Surrogate-model predictions

Compound, System, Functional, Binding energy (positive if they attract) (Al_Zr(-1) + Sn_Zr(-2) → Al_Zr–Sn_Zr(-3)) [eV]
m-ZrO2, Al occupying one Zr site and Sn occupying one Zr site on neighbouring sites, ML-HSE06, 0.13